Surrogate-model predictions (not calculations).

Q: What does ML-r²SCAN give for the Mn2S4Si (100) surface (Pnma) (from the bulk band edges)?
A: The ionisation energy is 6.07 eV.

Task: estimate the ML-r²SCAN result for the (11-20) surface of RbHfAsSe (R3m) (from the bulk band edges).
Answer: ionisation energy 3.72 eV

Task: estimate the ML-r²SCAN+rVV10 result for the AlBe2LiS4 (112) surface (I-4) (from the bulk band edges).
Answer: ionisation energy 6.79 eV

Task: estimate the ML-HSE result for the (010) surface of Cd3Hg9MoW3N16 (Pna21) (from the bulk band edges).
Answer: ionisation energy 5.73 eV

Q: What does ML-r²SCAN give for the K2Li2O4Ti (001) surface (P21/c) (from the bulk band edges)?
A: The ionisation energy is 4.59 eV.

Task: estimate the ML-r²SCAN+U result for the Ca2CoO6Ta (10-1) surface (P21/c) (from the bulk band edges).
Answer: ionisation energy 6.55 eV

Task: estimate the ML-r²SCAN result for the As2SrZn2 (10-11) surface (P-3m1) (from the bulk band edges).
Answer: ionisation energy 3.74 eV

Q: What does ML-HSE give for the Nb2O13Te4 (001) surface (P-1) (from the bulk band edges)?
A: The ionisation energy is 6.94 eV.

Q: What does ML-HSE give for the (100) surface of Cu3GeO5 (Pmma) (from the bulk band edges)?
A: The ionisation energy is 6.92 eV.

Q: What does ML-HSE give for the B2O5V2 (021) surface (P21/c) (from the bulk band edges)?
A: The ionisation energy is 4.31 eV.

Task: estimate the ML-HSE result for the AuMnO3 (013) surface (P21/m) (from the bulk band edges).
Answer: ionisation energy 7.25 eV

Task: estimate the ML-HSE result for the ordered Ta0.5Nb0.5OI2 (010) surface (P1) (from the bulk band edges).
Answer: ionisation energy 5.78 eV

Q: What does ML-HSE give for the (010) surface of BaFe2S4 (Fddd) (from the bulk band edges)?
A: The ionisation energy is 6.38 eV.

Q: What does ML-HSE give for the (011) surface of Ho2O2(CN2) (Pbcm) (from the bulk band edges) (remark: 4f levels left out)?
A: The ionisation energy is 6.54 eV.

Q: What does ML-r²SCAN give for the Bi7Ga16NbS32 (110) surface (I4) (from the bulk band edges)?
A: The ionisation energy is 4.93 eV.

Task: estimate the ML-HSE result for the CaN2Sn (001) surface (Pmmn) (from the bulk band edges).
Answer: ionisation energy 4.18 eV

Q: What does ML-r²SCAN give for the F4PdSr (011) surface (Fddd) (from the bulk band edges)?
A: The ionisation energy is 6.31 eV.

Task: estimate the ML-HSE result for the ordered Mg0.8Cd0.2S (130) surface (I4/m) (from the bulk band edges).
Answer: ionisation energy 5.64 eV

Task: estimate the ML-HSE result for the Ag2At4Se11 (010) surface (P-1) (from the bulk band edges).
Answer: ionisation energy 5.46 eV

Task: estimate the ML-HSE result for the C20H28N2O10 (01-1) surface (P-1) (from the bulk band edges).
Answer: ionisation energy 6.28 eV

Task: estimate the ML-HSE result for the (11-1) surface of Ca2TaN3 (C2/c) (from the bulk band edges).
Answer: ionisation energy 3.53 eV

Q: What does ML-HSE give for the NaO7P2Y (112) surface (P21) (from the bulk band edges)?
A: The ionisation energy is 8.75 eV.

Task: estimate the ML-r²SCAN+rVV10 result for the Ag3Te4V (211) surface (P-43m) (from the bulk band edges).
Answer: ionisation energy 4.77 eV

Task: estimate the ML-HSE result for the CaF4Mn (001) surface (P-1) (from the bulk band edges).
Answer: ionisation energy 7.06 eV